# Machine-learning estimates for known or invented materials

rubidium thallium tin bromide (RbTlSn<sub>2</sub>Br<sub>6</sub>) (space group R3, No. 146) | ML-r²SCAN+rVV10 | m*<sub>DOS</sub> (electrons) 2.3 m_e
Tl3AsSe3 (space group R3c) | ML-r²SCAN | m*<sub>DOS</sub> (electrons) 0.6 m_e
cadmium gallium iodide (CdGaI<sub>4</sub>) (space group P-1, No. 2) | ML-r²SCAN+rVV10 | m*<sub>DOS</sub> (electrons) 1.3 m_e
indium gallium neptunium chloride (In<sub>2</sub>GaNpCl<sub>6</sub>) (space group R3, No. 146) | ML-r²SCAN+rVV10 | m*<sub>DOS</sub> (electrons) 15 m_e
cobalt tin niobium oxide (CoSnNbO<sub>6</sub>) (space group P-31m, No. 162) | ML-r²SCAN+U | m*<sub>DOS</sub> (electrons) 4 m_e
C<sub>12</sub>H<sub>16</sub>FeN<sub>2</sub>F<sub>8</sub> (space group P-1, No. 2) | ML-r²SCAN+rVV10 | m*<sub>DOS</sub> (electrons) 10 m_e
magnesium dysprosium indium telluride (Mg<sub>2</sub>DyInTe<sub>5</sub>) (space group Cmc2<sub>1</sub>, No. 36) | ML-r²SCAN+rVV10 | m*<sub>DOS</sub> (electrons) 0.6 m_e
F<sub>12</sub>LiNi<sub>2</sub>Ra<sub>2</sub>Tl (space group P-1, No. 2) | ML-r²SCAN | m*<sub>DOS</sub> (electrons) 0.8 m_e
AsCs<sub>6</sub>IS<sub>5</sub> (space group Cc, No. 9) | ML-r²SCAN | m*<sub>DOS</sub> (electrons) 0.8 m_e
rhombohedral RbK₂Ag₃As₂ (space group R3̄m, No. 166) | ML-r²SCAN+rVV10 | m*<sub>DOS</sub> (electrons) 0.4 m_e
Cl<sub>8</sub>H<sub>2</sub>NbRb (space group P2<sub>1</sub>/c, No. 14) | ML-r²SCAN+rVV10 | m*<sub>DOS</sub> (electrons) 9 m_e
H<sub>13</sub>IN<sub>7</sub>O<sub>5</sub> (space group C2, No. 5) | ML-r²SCAN+rVV10 | m*<sub>DOS</sub> (electrons) 6 m_e
B<sub>2</sub>Cl<sub>8</sub>KLi (space group P-3, No. 147) | ML-r²SCAN+rVV10 | m*<sub>DOS</sub> (electrons) 2.5 m_e
barium thorium selenide (Ba<sub>2</sub>ThSe<sub>6</sub>) (space group P4<sub>2</sub>/nmc, No. 137) | ML-r²SCAN+rVV10 | m*<sub>DOS</sub> (electrons) 1.2 m_e
Cs3Rb3CdCl8 (space group C2) | ML-r²SCAN+rVV10 | m*<sub>DOS</sub> (electrons) 0.5 m_e
GeMg<sub>2</sub>MnSe<sub>4</sub> (space group I-42m, No. 121) | ML-r²SCAN+rVV10 | m*<sub>DOS</sub> (electrons) 1.3 m_e